According to ML-HSE06, amorphous As₄₇S₄₃Se₁₀ (remark: a learned potential made the glass) has an estimated energy gap excluding band tails of 2.4 eV.

At the ML-r2SCAN+D3 level, amorphous Ga₁₉Ge₅Te₇₆ (remark: a learned potential made the glass) shows an estimated energy gap excluding band tails of 1.0 eV.

At the ML-HSE06 level, amorphous As₁₁Sb₂₀Se₁₁Te₅₈ (remark: a learned potential made the glass) shows an estimated energy gap excluding band tails of 1.2 eV.

At the ML-r2SCAN+D3 level, amorphous Sb34Si8Ge52Se6 (remark: a learned potential made the glass) shows an estimated energy gap excluding band tails of 1.1 eV.

According to ML-HSE06, amorphous Ga18Te71S11 (remark: a learned potential made the glass) has an estimated energy gap excluding band tails of 1.3 eV.

At the ML-HSE06 level, amorphous Mg₀.₅₁Si₀.₃₆Al₀.₁₃O₁.₄₂₅ (remark: a learned potential made the glass) shows an estimated electronic gap counting tail states of 5.2 eV.

According to ML-HSE06, amorphous Sb25Ge24S51 (remark: a learned potential made the glass) has an estimated energy gap excluding band tails of 2.0 eV.

At the ML-HSE06 level, amorphous Mg₀.₅₄Si₀.₂₃Sc₀.₂₃O₁.₃₄₅ (remark: a learned potential made the glass) shows an estimated electronic gap counting tail states of 5.2 eV.

At the ML-r²SCAN level, amorphous Si₀.₅₇Al₀.₂Ti₀.₁₃Ba₀.₁O₁.₈ (remark: a learned potential made the glass) shows an estimated electronic gap counting tail states of 3.3 eV.

According to ML-r²SCAN, amorphous Te₀.₅₄Sr₀.₄₆O₁.₅₄ (remark: a learned potential made the glass) has an estimated electronic gap counting tail states of 2.8 eV.

According to ML-HSE06, amorphous Ga₂₁Ge₈Si₁₀Te₆₁ (remark: a learned potential made the glass) has an estimated energy gap excluding band tails of 1.6 eV.

At the ML-HSE06 level, amorphous Si68Al18Sc14 oxide (remark: a learned potential made the glass) shows an estimated electronic gap counting tail states of 5.7 eV.

At the ML-r²SCAN level, amorphous Sr₀.₄₈Si₀.₄₁Ti₀.₁₁O₁.₅₂ (remark: a learned potential made the glass) shows an estimated electronic gap counting tail states of 3.6 eV.

At the ML-HSE06 level, amorphous SiYScOxNy (Si:Y:Sc = 51:41:8, O:N = 73:27) (remark: a learned potential made the glass) shows an estimated electronic gap counting tail states of 4.5 eV.

At the ML-HSE06 level, amorphous SiAlSrOxNy (Si:Al:Sr = 71:26:3, O:N = 67:33) (remark: a learned potential made the glass) shows an estimated electronic gap counting tail states of 4.6 eV.

At the ML-r²SCAN level, amorphous AlSiOxNy (Al:Si = 52:48, O:N = 75:25) (remark: a learned potential made the glass) shows an estimated electronic gap counting tail states of 3.6 eV.